# Output of a DFT surrogate

Formula & Symmetry & Case & Theory & E_vac − E_VBM [eV] \\
\hline
K₄NaNi₆AgO₁₂(211̄) & #2 & from the bulk band edges & ML-DFT-r2SCAN & 3.97 \\
scheelite-type RbReO₄(100) & - & from the bulk band edges & ML-DFT-HSE06 & 8.70 \\